ML estimates for materials that may not exist:

Calculations on Ag<sub>3</sub>PRb<sub>2</sub>S<sub>8</sub>Sb<sub>2</sub> in R-3 with ML-r2SCAN and r2SCAN+rVV10 yield a static dielectric constant of 11.
With ML-r2SCAN+U, with HSE06's ε∞, we obtain for MnIn2Fe2BO9 in Pnma a static dielectric constant of 17.
With ML-r2SCAN and r2SCAN+rVV10, we obtain for As<sub>4</sub>S<sub>9</sub>Sb<sub>2</sub> in C2/c a static dielectric constant of 15.
Calculations on AsCs<sub>7</sub>Te<sub>2</sub> in P2<sub>1</sub>/m with ML-r2SCAN+rVV10 and HSE06 yield a static dielectric constant of 10.
With ML-DFT (r2SCAN), we obtain for Ca3GeN3 in Pc a static dielectric constant of 16.
Calculations on O<sub>6</sub>Si<sub>2</sub>SrV in C2/c with ML-r2SCAN+U yield a static dielectric constant of 8.
With ML-DFT (r2SCAN), we obtain for calcium heptafluorotantalate in P2<sub>1</sub>/m a static dielectric constant of 10.
Calculations on Nb<sub>4</sub>Ni<sub>5</sub>Sn<sub>5</sub> in I-4 with ML-DFT (r2SCAN) yield a static dielectric constant of 30.